Predictions of a model fitted to DFT for real and hypothetical materials

We ran ML-r2SCAN on Ni3Pb in Pm-3m (remark: probably metallic, and in good metals electrons carry most of the heat) and found that its minimum lattice thermal conductivity is 0.93 W m⁻¹ K⁻¹.
When Ca2SrRh3Ge4 in P-4m2 is calculated with ML-r2SCAN (remark: probably metallic, and in good metals electrons carry most of the heat), the minimum lattice thermal conductivity is 0.671 W m⁻¹ K⁻¹.
We ran ML-r2SCAN on Mg6PdAg2 in P-3m1 (remark: probably metallic, and in good metals electrons carry most of the heat) and found that its minimum lattice thermal conductivity is 0.760 W m⁻¹ K⁻¹.
We ran ML-r2SCAN+U on CsRb2NiF7 in P-1 and found that its minimum lattice thermal conductivity is 0.525 W m⁻¹ K⁻¹.
When SrMg9Ag11Au in P1 is calculated with ML-r2SCAN (remark: probably metallic, and in good metals electrons carry most of the heat), the minimum lattice thermal conductivity is 0.567 W m⁻¹ K⁻¹.
We ran ML-r2SCAN on BaNiMg2 in Cmcm (remark: probably metallic, and in good metals electrons carry most of the heat) and found that its minimum lattice thermal conductivity is 0.513 W m⁻¹ K⁻¹.
We ran ML-r2SCAN+U on CsMnP4O12 in P21 and found that its minimum lattice thermal conductivity is 0.92 W m⁻¹ K⁻¹.
When Y8CLa3S3 in R-3m is calculated with ML-r2SCAN (remark: probably metallic, and in good metals electrons carry most of the heat), the minimum lattice thermal conductivity is 0.565 W m⁻¹ K⁻¹.